# A fitted model's guesses for possibly hypothetical materials (not first-principles results)

When SrB2Se6 (Cmce) is calculated with ML-r²SCAN+rVV10, the predicted band gap is 1.98 eV.
When amorphous tantalum zinc germanium oxide (Zn/(Ta+Zn+Ge) = 0.24, Ge/(Ta+Zn+Ge) = 0.14) is calculated with ML-r²SCAN+rVV10 (remark: a learned potential made the glass), the density (d) is 6.94 g/cm^3.
When a (001)-oriented surface of Cs2CuF4 (#14) (from the bulk band edges) is calculated with ML-r2SCAN, the IP is 4.38 eV.
We ran ML-r²SCAN+rVV10 with HSE06 band edges on the monolayer α-In2Se3 (tetrahedral In down)/RhTe2 interface (remark: this method failed a lab check) and found that its n-type Schottky barrier is 0.99 eV.
When a (010)-oriented surface of CZr2 (#58) is calculated with ML-r2SCAN, the workfunction is 3.09 eV.
When Cu2Nb4Pd3Si2 (#166) is calculated with ML-r²SCAN+rVV10, the bulk modulus B is 198 GPa.
We ran ML-r2SCAN on ScAu on 4H-SiC(0001) and found that its interfacial energy is 1.47 J m-2.
We ran ML-r²SCAN+rVV10 on Pd(001) on Li2SiO3(100) (lithium metasilicate structure) (remark: this method failed a lab check) and found that its work of interfacial separation per unit area is 0.71 J m-2.
When the monolayer GaSe/As(01-12) interface is calculated with ML-r²SCAN+rVV10 with HSE06 band edges (remark: this method failed a lab check), the n-type Schottky barrier is 1.06 eV.
We ran ML-r2SCAN on a neutral vacancy on the Zn sublattice in CrZn3 (#221) (at the Zn-rich extreme) and found that its E_f is 1.23 eV.
We ran ML-r²SCAN+U on F5NaORb2V (#107) and found that its CBM effective mass is 17.7 m_0.
When Mg on Y's site in Y2(CN2)3 (C2/m) is calculated with ML-r²SCAN with HSE06 band edges (remark: further charges may be stable), the trap level E_t − E_v (−/0) is 0.95 eV.
When Ni2S2Yb (#139) is calculated with ML-r2SCAN, the ΔE_f is -1.07 eV per atom.
When Na2HfAu4 (P4mm) is calculated with ML-r2SCAN, the intrinsic resistivity at 300 K is 21.0 μΩ·cm.
When Hg7SeSn (#129) is calculated with ML-r2SCAN, the unscreened plasma frequency ω_p from the r²SCAN functional is 4.50 eV.
When a (112)-oriented surface of ordered Ba0.5Sr0.5In (#123) is calculated with ML-r2SCAN, the workfunction is 2.76 eV.
We ran an ML model of a dielectric-dependent hybrid with spin–orbit coupling on the YAl0.25In0.75O3–SrHfO3 heterointerface, (001) orientation, at the in-plane lattice constant of SrZr0.25Sn0.75O3 (remark: this method failed a lab check) and found that its band offset VBM(YAl0.25In0.75O3) − VBM(SrHfO3) is 0.61 eV.
We ran ML-HSE06 on the (102) surface of LiGdO2 (P21/c) (from the bulk band edges) and found that its IP is 5.79 eV.
We ran ML-r²SCAN with hybrid band edges on an a-Si0.6Sn0.4O2/4H-SiC stack (remark: a learned potential made the glass; this method failed a lab check) and found that its electron tunneling barrier is -0.07 eV.
When an orthorhombic CaAg(010)/cubic SrTiO3(100) Schottky contact is calculated with ML-r²SCAN+rVV10 with HSE06 band edges (remark: this method failed a lab check), the n-type Schottky barrier is 0.12 eV.
We ran ML-r2SCAN on BrCu3Se2 (#9) and found that its predicted band gap is 0.00 eV.
When As on Se's site in Bi2Se3 (P21/c) (in the growth that favours it most) is calculated with ML-r²SCAN+rVV10 with HSE06 band edges (remark: further charges may be stable), the formation energy (E_F = E_g/2) is 0.66 eV.
When ordered MgIn1.5Ga0.5 (#25) is calculated with ML-r2SCAN, the ΔE_f is -0.05 eV per atom.
When the monolayer GeS/Ni(100) interface is calculated with ML-r²SCAN+rVV10, the unrelaxed W_sep is 3.51 J m-2.